Surrogate-model predictions

Task: estimate the ML-predicted r2SCAN+rVV10 result for SrHg (100)/Co₂MnSi (211).
Answer: work of separation W_sep 2.37 J/m²

Q: What does ML-predicted r2SCAN+rVV10 give for HfMo₂ (100)/SrS₂ (001) (remark: this method failed a lab check: work of separation)?
A: The work of separation W_sep is 3.33 J/m².

Q: What does ML-predicted r2SCAN+rVV10 give for HfB₁₂ (111)/HfTe₂ (0001)?
A: The work of separation W_sep is 0.5 J/m².

Task: estimate the ML-predicted r2SCAN+rVV10 result for CaCN₂ (011̄2)/PdS (101).
Answer: work of separation W_sep 0.99 J/m²

Task: estimate the ML-predicted r2SCAN+rVV10 result for YZn (111)/GdAlO₃ (110) (remark: this method failed a lab check: work of separation).
Answer: work of separation W_sep 1.96 J/m²

Task: estimate the ML-predicted r2SCAN+rVV10 result for β-W (111)/KYS₂ (0001) (remark: this method failed a lab check: work of separation).
Answer: work of separation W_sep 0.38 J/m²

Task: estimate the ML-predicted r2SCAN+rVV10 result for TaN (101̄0) (P6̄m2)/YPt₂ (100).
Answer: work of separation W_sep 2.34 J/m²

Task: estimate the ML-predicted r2SCAN+rVV10 result for RbHoSe₂ (112̄0)/hexagonal CdS (101̄0).
Answer: work of separation W_sep 0.63 J/m²

Q: What does ML-predicted r2SCAN+rVV10 give for Pm-3m Ti3AlC(111) on R-3m HgIn(01-12)?
A: The work of separation W_sep is 2.36 J/m².

Task: estimate the ML-predicted r2SCAN+rVV10 result for TiSb₂ (101)/YSe (100).
Answer: work of separation W_sep 1.19 J/m²

Q: What does ML-predicted r2SCAN+rVV10 give for Fm-3m Co2MnSi(111) on R-3m PtTe(0001)?
A: The work of separation W_sep is 2.5 J/m².

Task: estimate the ML-predicted r2SCAN+rVV10 result for TiAl (101)/monoclinic MoO₂ (101̄).
Answer: work of separation W_sep 3.73 J/m²